Surrogate-model predictions

With ML-predicted HSE06, we obtain for the 1NN complex of the Si_Al substitutional defect with Na at an interstitial site in wurtzite AlN a binding energy (positive if they attract) (Fermi level at the conduction band's bottom) of 1.37 eV.
Calculations on the Zr_Si-Be_i complex in α-quartz SiO2 with ML-estimated HSE06 yield an energy released by the reaction Zr_Si(0) + Be_i(+2) → Zr_Si–Be_i(+2) of 0.39 eV.
With estimated HSE06, we obtain for the first-neighbour pair formed by a single K interstitial and an extra Li atom between lattice sites in wurtzite GaN a defect-pair binding energy for K_i(+1) + Li_i(+1) → K_i–Li_i(+2) of -0.28 eV.
With ML-HSE06, we obtain for a single As atom replacing Zr as a nearest neighbour of substitutional Si on the Zr site in monoclinic ZrO2 a binding energy with pair and constituents neutral of 0.5 eV.